A fitted model's guesses for materials that may not exist:

1L-MoSSe (S side down) supported on VS$_2$
functional: ML-r2SCAN+rVV10 with HSE06 band edges
remark: this method failed a lab check
Schottky barrier to the conduction band: 1.11 eV

tetragonal LiOH(001)/tetragonal Ba$_4$Sb$_2$O(101) junction
functional: ML-r2SCAN+rVV10 with HSE06 band edges
valence band step from Ba$_4$Sb$_2$O to LiOH: -4.58 eV

Nb3Be on amorphous ZrO2 with 4.5 O/nm² between them
functional: ML-r²SCAN
remark: a learned potential made the glass; this method failed a lab check
eWF: 3.92 eV

Y$_3$Ti$_2$Al$_9$ (No. 71)
functional: ML-r²SCAN
shear modulus μ: 66 GPa

P21/m TaSe3(10-1) on I-42d SiO2(100), fit 2
functional: ML-r2SCAN+rVV10
remark: this method failed a lab check
work of separation: 0.85 J m⁻²

KPt2S3 (P-3m1)
functional: ML-r²SCAN
isotropic average of the lattice thermal conductivity tensor at 300 K without isotopic disorder (phonon Boltzmann equation, r2SCAN meta-GGA): 3.09 W m-1 K-1

HfSn/GaN(10$\bar{1}$0) Schottky contact
functional: ML-r2SCAN with HSE06 band edges
remark: this method failed a lab check
Schottky barrier to the conduction band: 0.50 eV

amorphous Si–Ca–Sc–Mg–O (29.1 at.% Si, 2.5 at.% Ca, 1.8 at.% Sc, 1.8 at.% Mg and 65 at.% O)
functional: an ML model of a learned potential
ρ: 2.35 g/cc

RhO$_2$/SiGe(110) Schottky contact
functional: ML-r2SCAN with HSE06 band edges
remark: this method failed a lab check
Schottky barrier to the conduction band: 0.71 eV

amorphous Co59Ta23B18
functional: ML-r²SCAN
remark: a learned potential made the glass; the modulus is about 15% above a fully relaxed glass's
Young's modulus (Y): 194 GPa

amorphous Hf–In–Ga–O (18.8 at.% Hf, 16.3 at.% In, 1.1 at.% Ga and 63.8 at.% O)
functional: ML-r2SCAN+rVV10
remark: a learned potential made the glass
Young's modulus (Y): 126 GPa

MgFe$_2$TeO$_6$ (No. 15)
functional: ML-HSE
high-frequency dielectric constant: 4.33

LuBiCl$_6$ (No. 5)
functional: ML-r2SCAN+rVV10
effective mass of holes: 2.85 m₀

Nb3SeCl7 (P3m1), Te on Cl's site
functional: ML-HSE
remark: further charges may be stable
(-1/0) level relative to the valence band maximum: 1.06 eV

SrYAl (C2/m)
functional: ML-r²SCAN
predicted electronic band gap: 0.00 eV

Li2UBr6 (C2/m)
functional: ML-r2SCAN+U
remark: without LO-TO splitting
maximum zone-center phonon frequency (no LO-TO splitting): 266 1/cm

VCl$_5$ (No. 2)
functional: ML-r2SCAN+rVV10
effective mass of holes: 3.9 m₀

Ca$_3$Ni$_4$Si$_4$ (No. 217)
functional: ML-r²SCAN
B$_0$: 105 GPa

MgZnO (Mg content 18.75%)/GaN heterojunction (substrate: AlN(0001))
functional: ML-HSE06 + spin-orbit coupling
remark: this method failed a lab check
valence band step from GaN to Mg$_{0.1875}$Zn$_{0.8125}$O: -0.07 eV

(NO2)8PaAs7F48 (Immm)
functional: ML-optB86b-vdW
predicted electronic band gap: 2.64 eV

SnNiSe2 (P63/mmc)
functional: ML-r²SCAN
E$_f$: -0.33 eV/atom

Tl3O4 (P63/mmc)
functional: ML-r²SCAN
E$_f$: -0.66 eV/atom

ScVN2 (R-3m), (0001) surface
functional: an ML model of the study of adsorption in HSE06 (starting from r2SCAN's structures)
E$_{ad}$ of S using HSE06: -2.51 eV

amorphous Si–B–P–Zn–O (14.5 at.% Si, 9.6 at.% B, 7.9 at.% P, 2.4 at.% Zn and 65.6 at.% O)
functional: ML-r²SCAN
remark: a learned potential made the glass
static dielectric constant ε$_0$: 4.27